A fitted model's guesses for materials that may not exist:

orthorhombic MgAlPO (010) (#29), from the bulk band edges; ML-r²SCAN; ionization potential (IP) 4.5 eV
RaCdH16C24N4O10 (P-1); ML-r²SCANh; high-frequency dielectric constant 2.8
monolayer MoSe2 on Zn(10-10); ML-r²SCAN+rVV10; unrelaxed work of separation W_sep 0.4 J/m2
Al0.46Hf0.28Nb0.19Sc0.07O1.83 glass; ML-r²SCAN+rVV10 (remark: a learned potential made the glass); density (d) 5.6 g cm⁻³
Cs2Ge4O9 (P212121); ML-r²SCAN; bulk modulus K 42 GPa
trigonal Sc3Mg2Al (#164), neutral magnesium vacancy (V_Mg), at the Mg-rich extreme; ML-r²SCAN; formation enthalpy 1.4 eV
hexagonal ScNi2 (#194); ML-r²SCAN; resistivity ρ at 300 K 36 uOhm cm
Sb2CuVO7 (P42/m); ML-r²SCAN; shear modulus 58 GPa
Se0.5S0.29Si0.12Ga0.09 glass; an ML model of a learned potential; mass per unit volume 3.2 g cm⁻³
rhombohedral ZnPdF6 (#148), evaluated at temperature T = 300 K; ML-r²SCAN; isotopically pure κph 7 W/(m K)
triclinic Mg2InWO6 (#1), evaluated at temperature T = 300 K; ML-r²SCAN+U; isotopically pure κph 7 W/(m K)
monoclinic W2SeS3 (#6), niobium incorporated on the tungsten sublattice (Nb_W), at the allowed chemical potentials that minimize its formation energy; ML-r²SCAN+rVV10 with HSE06 band edges (remark: further charges may be stable); ΔHf (EF = E_VBM + Eg/2) -0.5 eV
cubic C3H6FN3O4 (#198); ML-r²SCAN+rVV10; heat of formation -0.7 eV per atom
NaGeTaO5 (C2/c), at 300 K; ML-r²SCAN; isotopically pure κph 2.6 W/(m K)
cubic calcium oxide (#225), calcium diffusion via vacancies, ion charge: 2, path: the easiest; ML-r²SCAN on a learned potential's paths; migration barrier 2.1 eV
Si0.75Ge0.125Sn0.125/SiGe (Ge content 6.25%) heterojunction, pseudomorphic on Si0.5Ge0.5(001); ML-HSE06 with spin–orbit coupling (remark: this method failed a lab check); CBO (Si0.9375Ge0.0625 − Si0.75Ge0.125Sn0.125) -0.3 eV
Mg3P2 (Ia-3), Si on P's site; ML-DD-RSH-CAM (remark: further charges may be stable); (0/−) charge transition level above the VBM 1.2 eV
melt-quenched amorphous Ga–La–Li–O (18.2 at.% Ga, 15.1 at.% La, 11.1 at.% Li and 55.6 at.% O); ML-r²SCAN+rVV10 (remark: a learned potential made the glass); E_form -2.7 eV per atom
1L α-In2Se3 (tetrahedral In down) supported on Mg(0001); ML-r²SCAN+rVV10; unrelaxed work of separation W_sep 1.0 J/m2
orthorhombic LaPd2Cu (101) (#62); ML-r²SCAN; specific surface energy 1.1 J/m2
cubic MgMn3AlFeO10 (#206); ML-r²SCAN+U; valence-band hole effective mass 5 m₀
monoclinic ZrPuS6 (#6), temperature: 300; ML-r²SCAN+rVV10; κL (avg., isotopically pure, 300 K, r2SCAN-BTE) 6 W/(m K)
MgS(100)/TlCl(110) interface; ML-r²SCAN+rVV10 with HSE06 band edges; VBO (MgS − TlCl) 0.5 eV
hexagonal Y7Ga16Bi (#191); ML-r²SCAN; predicted band gap Eg 0.0 eV
cubic Mg6GeS8 (#225); ML-r²SCAN; bulk modulus K 69 GPa
Sr0.87Si0.13O1.13 glass; ML-r²SCAN with HSE06's shift (remark: a learned potential made the glass; this method failed a lab check); predicted Tauc band gap 4.1 eV
Cu3TaSe4(100) contacted by hexagonal NbN(10-10); ML-r²SCAN+rVV10 with HSE06 band edges (remark: this method failed a lab check); electron Schottky barrier 1.9 eV
triclinic Y4MgV3O12 (#2); ML-HSE; high-frequency dielectric constant 4.7
HfS2(0001)/B6As(10-11) stack; ML-r²SCAN+rVV10 (remark: this method failed a lab check); W_sep 0.8 J/m2
Sr5Ta2O10 (P21); ML-r²SCANh (remark: without LO-TO splitting); top zone-centre optical mode 828 cm^-1
triclinic HfPd14Ru35Au4 (#2); ML-r²SCAN; predicted band gap Eg 0.0 eV
Se0.46Sb0.31Si0.23 glass; ML-r²SCAN (remark: a learned potential made the glass); εs 13